compound; space group; system; functional; remark; result
PdCu3(110) deposited on CaSO4(001); -; -; ML-r²SCAN+rVV10 with HSE06 band edges; this method failed a lab check; electron Schottky barrier 3.8 eV
bct indium; -; dilute solid solution of copper; ML-DFT (r2SCAN); -; E_sol relative to the pure solute element 0.8 eV
Ba4CaU3O12; C2/m; -; ML-r²SCAN+U; -; hole effective mass mh* 17 m₀
FeCo2Ga3 intermetallic; P4/mmm, tetragonal; (103) surface; ML-DFT (r2SCAN); -; r²SCAN adsorption energy of H -0.6 eV